{"formula": "SnGa3Rh4Sr2", "sg": "I4/mmm", "xc": "ML-DFT-r2SCAN", "density ρ [g cm⁻³]": 7.7}